compound; symmetry; theory; formation energy from the elements [eV per atom]
CsRbSb2Se4; C2, no. 5; ML-r2SCAN+rVV10; -0.80
C22H15ClO2; P-1, no. 2; ML-r2SCAN+rVV10; -0.07
Ba2NiPt4Ge3; P-4m2, no. 115; ML-r²SCAN; -0.67
KSr15CaBa7Au8O48; R3m; ML-r²SCAN; -1.99
GaNiB; C2, no. 5; ML-r²SCAN; -0.18
Ag2ZrBr6; P-31m, no. 162; ML-r2SCAN+rVV10; -1.04
ZrSn15O32; P-4m2; ML-r2SCANh; -1.95
Sc8Ta7Ge8SbO48; P4_2nm, no. 102; ML-r²SCAN; -2.81
YTh35GaN38; P-3m1, no. 164; ML-r²SCAN; -1.75
ReRuOs; Ama2, no. 40; ML-r²SCAN; -0.05
BaYC2Te6; R3, no. 146; ML-r²SCAN; -0.55
LiHgPb2; R-3m, no. 166; ML-r²SCAN; -0.10
CaYb2S4; Pnma, no. 62; ML-r²SCAN; -2.17
AcSnSi; Imma, no. 74; ML-r²SCAN; -0.56
LiCaNi2As2; P-3m1, no. 164; ML-r²SCAN; -0.74
Nd4InSi8Pd2; Pmm2, no. 25; ML-r²SCAN; -0.70
Sr4SbNTe; Cmcm, no. 63; ML-r2SCAN+rVV10; -1.37
Mo3Te3Br; R-3, no. 148; ML-optB86b-vdW; -0.30
CuMnYSe3; Cm, no. 8; ML-r2SCAN+rVV10; -1.22
Mg6InCu2Mo6W2; R3m, no. 160; ML-r²SCAN; 0.07
La2Zn18Ni3Pd17; I-4, no. 82; ML-r²SCAN; -0.50
Tl2Hg2Te3; R-3m, no. 166; ML-r²SCAN; -0.24
Sr2Ca3; Ibam, no. 72; ML-r²SCAN; 0.05
KMgTmBr6; P-31c, no. 163; ML-r2SCAN+rVV10; -1.96
Y2NbPt4Si3; Pmn2_1, no. 31; ML-r²SCAN; -1.12
NbPdP2; P6_3/mmc, no. 194; ML-r²SCAN; -0.69
LaMg2Ge; P6_3/mcm, no. 193; ML-r²SCAN; -0.44
La4SbO4I; P-1, no. 2; ML-r2SCAN+D4; -3.12
Ca2MnTi2N; Cmmm; ML-r²SCAN; -0.53
La2MnC4; Ibam, no. 72; ML-GGA-PBEsol; -0.23
Hf6Nb2N5; R-3m, no. 166; ML-r²SCAN; -1.47
Tc2CoZn; Amm2, no. 38; ML-r²SCAN; 0.06